Machine-learning estimates, not calculations

estimated r2SCAN+rVV10 gives a film of cubic CaSe(100) on cubic ZnTe(110) a work of separation W_sep of 0.42 J m-2.

estimated r2SCAN+rVV10 predicts that a film of cubic BaZrO₃(110) on t-ZrO₂(001) has a work of separation W_sep of 2.11 J m-2.

estimated r2SCAN+rVV10 gives a film of cubic ZrRh₃(111) on orthorhombic Al₂TiO₅(010) (remark: this method failed a lab check: work of separation) a work of separation W_sep of 1.55 J m-2.

estimated r2SCAN+rVV10 gives a film of monoclinic ZnAs₂(100) on tetragonal BaSrTi₂O₆(110) [perovskite (100)] a work of separation W_sep of 0.6 J m-2.